A fitted model's guesses for possibly hypothetical materials

Q: What does ML-r2SCAN give for MnAlSi2 (Pnma)?
A: The incompressibility is 149 GPa.

Task: estimate the ML-r2SCAN result for the a-ZrO2–Ta3V interface (remark: a learned potential made the glass; this method failed a lab check).
Answer: effective workfunction Φ_eff 3.9 eV

Q: What does ML-r2SCAN give for Mo5AlN2(0 1 1) (Immm)?
A: The γ_surf is 2.4 J/m2.

Q: What does ML-PBEsol give for Cd3HfO (Pm-3m)?
A: The shear modulus μ is 38 GPa.

Q: What does ML-r2SCAN+rVV10 give for the (0001) surface of Ta2Te2O11 (R-3m)?
A: The VBM depth below vacuum is 7.7 eV.

Task: estimate the ML-r2SCAN result for CaAlBO4(1 0 0) (P21) (from the bulk band edges).
Answer: VBM depth below vacuum 5.6 eV

Task: estimate the ML-r2SCAN result for Ba2SrNb5O15 (P4/mbm).
Answer: estimated VBM–CBM gap 0.0 eV

Task: estimate the ML-r2SCAN+rVV10 result for bilayer VNi2Te2 (remark: this method failed a lab check).
Answer: reversible work of separation per unit interface area 0.38 J/m2

Q: What does ML-r2SCAN give for Tl3BSe3(10-10) (P63/m)?
A: The VBM depth below vacuum is 4.6 eV.

Task: estimate the ML-r2SCAN+rVV10 result for amorphous Al68Mg17P15 oxide (remark: a learned potential made the glass).
Answer: density 3.0 g/cm³

Task: estimate the ML-r2SCAN result for SrZn2Al2N4(0 1 -2) (P1).
Answer: VBM depth below vacuum 3.8 eV

Q: What does ML-r2SCAN+rVV10 give for tetragonal MnPt(110) on top of tetragonal Cu2ZnSiTe4(001) (remark: this method failed a lab check)?
A: The work of separation (WoS) is 1.6 J/m2.